Neural-network predictions (not first-principles results).

| formula | space group | system | method | result |
|---|---|---|---|---|
| Mg2IrC2 | P-3m1 | - | ML-r2SCAN | daylight through a 10 nm film 47.7 % |
| Zn2Ni2SF6 | Fd-3m | - | ML-r2SCAN+U | Curie Weiss temperature -22 K |
| Zn0.1875Mg0.8125Se/Al0.75Ga0.25As0.375P0.625 on Ge(110) | - | - | ML-HSE06+SOC | predicted second layer's gap 1.98 eV |
| Mg2IrBe5 | Pbam | - | ML-r2SCAN | lowest plasmon 17.9 eV |
| ScGa3 | Pm-3m | - | ML-r2SCAN | hydrostatic bulk modulus 83 GPa |
| Sr4Ti11Ni2Pd2Au2N13 | P4/mmm | - | ML-r2SCAN | formation energy with spin-orbit coupling -1.44 eV/atom |
| Ti2Ni9Sb10Pd3 | P6_3/mmc | - | ML-r2SCAN | Young's modulus 124 GPa |
| Sr23CuNb4O32 | Cm | - | ML-r2SCAN | vibrational free energy (100 K) 44.8 meV/atom |
| W13Ni3 | Amm2 | - | ML-r2SCAN | states at the Fermi level 0.517 per eV per atom |
| Sr15Al2B3Sb5Se15 | P-42m | - | ML-r2SCAN | vibrational free energy (298 K) -36 meV/atom |
| La3RhIr | Pmmn | - | ML-r2SCAN | width of hyperbolic range 0.000 eV |
| Nb5ZnGa2 | P6_3/mmc | - | ML-r2SCAN | interband ε2 (0.75 eV) 48.9 |
| La2NiSnO6 | R-3 | - | ML-r2SCAN+U and HSE06 | highest polar longitudinal frequency 668 cm-1 |
| ThHSeCl | R3m | T/K = 300 | ML-r2SCAN+rVV10 | four phonon percent of heat carrying phonons scattering 6.3 |
| AgMgPd2 | Fm-3m | - | ML-r2SCAN | plasmonic quality −ε1/ε2 at 633 nm 0.50 |
| Mg2PtRh | P4mm | - | ML-r2SCAN | hydrostatic bulk modulus 123 GPa |